ML-r²SCAN predicts that the Ba<sub>3</sub>Si<sub>4</sub>P<sub>6</sub>(100) surface (P2<sub>1</sub>/m, no. 11) (from the bulk band edges) has a valence band maximum below the vacuum level of 3.53 eV.
ML-r²SCAN gives the RaSiF<sub>6</sub>(02-21) surface (R-3m, no. 166) (from the bulk band edges) a valence band maximum below the vacuum level of 9.30 eV.
ML-r²SCAN gives the Mg<sub>2</sub>InGe<sub>2</sub>WO<sub>10</sub>(10-11) surface (P3, no. 143) (from the bulk band edges) a valence band maximum below the vacuum level of 5.65 eV.
ML-HSE06 gives the BaCrCl<sub>5</sub>(10-2) surface (C2/c, no. 15) (from the bulk band edges) a valence band maximum below the vacuum level of 7.80 eV.
ML-r2SCAN+rVV10 predicts that the (100) surface of BaTe2 (Pa-3) (from the bulk band edges) has a valence band maximum below the vacuum level of 4.86 eV.
ML-r²SCAN gives the LaAsO<sub>4</sub>(010) surface (P2<sub>1</sub>/c, no. 14) (from the bulk band edges) a valence band maximum below the vacuum level of 7.65 eV.
ML-r²SCAN predicts that the RbGaH<sub>4</sub>(010) surface (Cmcm, no. 63) (from the bulk band edges) has a valence band maximum below the vacuum level of 6.48 eV.
ML-r2SCAN+rVV10 gives the (110) surface of Fr2YbCl4 (I4/mmm) (from the bulk band edges) a valence band maximum below the vacuum level of 2.88 eV.
ML-r2SCAN+rVV10 predicts that the Sc<sub>2</sub>SiTe<sub>2</sub>Se<sub>2</sub>(011) surface (P2<sub>1</sub>/m, no. 11) (from the bulk band edges) has a valence band maximum below the vacuum level of 5.03 eV.
ML-r²SCAN predicts that the (10-12) surface of RbNbTe2 (P63/mmc) (from the bulk band edges) has a valence band maximum below the vacuum level of 3.31 eV.
ML-r²SCAN gives the CuFe<sub>2</sub>Mo<sub>3</sub>O<sub>12</sub>(011) surface (P-1, no. 2) (from the bulk band edges) a valence band maximum below the vacuum level of 5.67 eV.
ML-HSE06 predicts that the (10-1) surface of Ga2SiN3 (C2/m) (from the bulk band edges) has a valence band maximum below the vacuum level of 5.89 eV.
ML-r2SCAN+rVV10 predicts that the CrMoSe<sub>2</sub>S<sub>2</sub>(110) surface (Pmc2<sub>1</sub>, no. 26) (from the bulk band edges) has a valence band maximum below the vacuum level of 5.40 eV.
ML-HSE06 predicts that the Li<sub>2</sub>ZnN<sub>2</sub>H<sub>2</sub>(010) surface (Pbcn, no. 60) (from the bulk band edges) has a valence band maximum below the vacuum level of 4.62 eV.
ML-HSE06 gives the Li<sub>2</sub>CuVS<sub>4</sub>(111) surface (Fddd, no. 70) (from the bulk band edges) a valence band maximum below the vacuum level of 5.87 eV.
ML-HSE06 gives the BaGeF<sub>6</sub>(211) surface (Fm-3m, no. 225) (from the bulk band edges) a valence band maximum below the vacuum level of 10.72 eV.